Compound; Space group; Method; Highest phonon frequency ω_max [1/cm]
Rh5Zn3; C2/c; ML-r²SCAN; 254
ZnPd(BO3)2; R-3; ML-r²SCAN; 1339
RbAlGeS₄; P4/n, #85; ML-r²SCAN+rVV10; 512
CsAg₂BS₃; P1̄, #2; ML-r²SCAN; 845
CaAl; Pm3̄m, #221; ML-r²SCAN; 272
Mn₃YTe₃; P6₃/m, #176; ML-r²SCAN+rVV10; 216
ZrNi₂In; Fm3̄m, #225; ML-r²SCAN; 217
Fr₂KGdF₆; P1̄, #2; ML-r²SCAN; 443
ThVInPdO₇; R3̄m, #166; ML-r²SCAN; 752
LiCdP; F4̄3m, #216; ML-r²SCAN; 362
Ca₂Be₅SiSb₂N₄; P1̄, #2; ML-r²SCAN; 1016
BaCaCdP2; Cmc21; ML-r²SCAN+rVV10; 316
MnGe(BO₃)₂; Cc, #9; ML-r²SCAN+U; 1406
YGa₇O₁₂; P1̄, #2; ML-r²SCAN; 799
ZnRuNbO₆; P4₂nm, #102; ML-r²SCAN; 808
Ba₂CaMgO₆; Amm2, #38; ML-r²SCAN; 863
YTc₈Ni₆Pd₃Pt₃; P3m1, #156; ML-r²SCAN; 291
AlSBr; Pmmn, #59; ML-r²SCAN+rVV10; 489
MnSnF₄; P2₁/c, #14; ML-r²SCAN+U; 493
NaHf₂(TaO₄)₃; R3̄c, #167; ML-r²SCAN; 958
LiDyTe2; R-3m; ML-r²SCAN+rVV10; 258
Ho(TeO3)I; Pnma; ML-r²SCAN; 818
FrSmZnTe₃; Cmcm, #63; ML-r²SCAN+rVV10; 192
NaLaHgSe₃; Cmcm, #63; ML-r²SCAN+rVV10; 209